Predictions of a model fitted to DFT for possibly hypothetical materials (not calculations):

[ML-r2SCAN meta-GGA] Sc₃Sb₂Se (space group P-3m1, No. 164), (01-12) face: γ_surf = 0.51 J/m^2
[ML-r2SCAN meta-GGA] Hf₃Co₃Si₂Ge (space group Cm, No. 8), (31-3) face: γ_surf = 2.22 J/m^2
[ML-r2SCAN meta-GGA] RbMn₂O₆ (space group P-1, No. 2), (111) face: γ_surf = 0.29 J/m^2
[ML-r2SCAN+rVV10] Rb4MgCl6 (space group R-3c), (01-11) surface: γ_surf = 0.30 J/m^2
[ML-r2SCAN meta-GGA] Ca2IrO4 (space group P21/c), (100) surface: γ_surf = 0.94 J/m^2
[ML-r2SCAN meta-GGA] Ca₂MnPd₇P₃ (space group I-4m2, No. 119), (110) face: γ_surf = 1.29 J/m^2
[ML-r2SCAN+rVV10] AlGe₂N₃ (space group Pmn2₁, No. 31), (120) face: γ_surf = 1.89 J/m^2
[ML-r2SCAN+U+rVV10] KMn3O6 (space group C2/c), (100) surface: γ_surf = 0.50 J/m^2
[ML-r2SCAN meta-GGA] YZrSb (space group I4/mmm, No. 139), (001) face: γ_surf = 0.88 J/m^2
[ML-r2SCAN+rVV10] Ba₂SrSn₂O₇ (space group I4/mmm, No. 139), (100) face: γ_surf = 1.24 J/m^2
[ML-r2SCAN meta-GGA] Be6SiC4 (space group R3m), (11-20) surface: γ_surf = 2.06 J/m^2
[ML-r2SCAN meta-GGA] MoCu (space group C2/m, No. 12), (401) face: γ_surf = 2.36 J/m^2
[ML-r2SCAN meta-GGA] CrRh₂Cu (space group Pmmm, No. 47), (001) face: γ_surf = 2.10 J/m^2
[ML-r2SCAN meta-GGA] ScSb24As7S48 (space group Cm), (021) surface: γ_surf = 0.18 J/m^2
[ML-r2SCAN meta-GGA] C₁₂H₁₆O₆ (space group P-1, No. 2), (010) face: γ_surf = 0.07 J/m^2
[ML-r2SCAN meta-GGA] NaTiS4 (space group C2/c), (131) surface: γ_surf = 0.21 J/m^2